Estimates for ideal, clean interfaces

We ran ML-predicted r2SCAN+rVV10 on Sr(111) on SiO₂(001) (α-cristobalite type) (remark: this method failed a lab check: a work of adhesion's change between two substrates) and found that its work of separation is 2.63 J/m². When rhombohedral RhF₃(01-12) on cubic Li₃Sb(111) is calculated with ML-predicted r2SCAN+rVV10, the work of separation is 2.18 J/m².